Approximate values from a learned model for materials that may not exist.

## GaZnCuS<sub>3</sub> in Cc
ML-HSE results
estimated band-gap energy: 2.19 eV

## Fe<sub>8</sub>MnCd<sub>3</sub>O<sub>16</sub> in R3m
ML-r2SCAN+U results
K<sub>0</sub>: 171 GPa

## IrAlSrO<sub>5</sub> in P-1
ML-PBEsol+U results
static dielectric constant ε<sub>0</sub>: 18.9

## amorphous Hf41Zr30C29 oxide
ML-r2SCAN+rVV10 results
remark: a learned potential made the glass
energy of formation: -3.30 eV atom⁻¹

## Nb<sub>3</sub>SnBaKO<sub>9</sub> in P3m1
ML-r²SCAN results
K<sub>0</sub>: 173 GPa

## Mo<sub>3</sub>Ta<sub>3</sub>C in P2<sub>1</sub>/m
ML-r²SCAN results
ΔH<sub>f</sub>: -0.30 eV atom⁻¹

## WCu<sub>2</sub>Sr<sub>3</sub>Se<sub>9</sub> in P-3m1
ML-r2SCAN+U results
G: 18.4 GPa

## Zr<sub>5</sub>Sb<sub>5</sub>P<sub>3</sub>Se in C2/m
ML-r2SCAN+rVV10 results
ΔH<sub>f</sub>: -0.99 eV atom⁻¹